Estimates, from a fitted model

compound | ML-estimated Debye characteristic temperature [K]
V2.15Ni3.5Ir1.5B2 (P4/mbm): 424
ReAs3P4: 420
TaSi2PH6NO5 (P21/c): 326
Ca3LaIr4O12: 381
ZrCrPd: 289
LuAl2Ni5: 385
Cd0.89Ni0.11 (P63/mmc): 185
Bi2Hf2Na2O: 165